Estimates, from a fitted model

Columns: ML-estimated hardness [GPa]; ML-estimated Debye temperature [K]; ML-estimated polycrystalline bulk modulus [GPa]; ML-estimated energy of formation [eV/atom]
SnAs₁₀Ag₄ [R3m] is 3.0 233 66 0.00
DySiBrO₃ is 5.7 365 96 -3.24
Co₂RuSi is 7.7 441 273 -0.34
Y₈GaAl₃ is 3.4 286 57 -0.43
Cs0.25Rb0.75F is 0.43 209 27.4 -2.87
Zr1.01Ti0.99O4 is 9 596 166 -3.50
Ga₄PbTe₃ is 1.7 176 39.0 -0.39
TaAlS₄ is 2.9 268 39.2 -1.15